Estimates, from a fitted model

Students should remember that Rb7Mn3F19 has an ML-estimated high-frequency dielectric constant of 2.58.
Students should remember that AgAlCr4S8 has an ML-estimated high-frequency dielectric constant of 7.1.
Students should remember that CaAs2F12 has an ML-estimated high-frequency dielectric constant of 1.77.
Students should remember that KBa0.85Sr0.15FeO3 has an ML-estimated high-frequency dielectric constant of 4.62.